Machine-learning estimates, not calculations

Formula	Symmetry	Case	Theory	Remark	Result
HfSiO4	I41/amd	Mn on Si's site next to Zn on Hf's site	ML-predicted hybrid DFT (HSE06)	shallow levels aren't counted	(+/2+) thermodynamic transition level below the conduction band edge 7.01 eV
ferroelectric orthorhombic hafnium oxide	-	N in an interstitial position paired with F in an interstitial position (Nᵢ–Fᵢ)	ML-hybrid DFT (HSE06)	shallow levels aren't counted	(2-/0) thermodynamic transition level below the conduction band edge 3.27 eV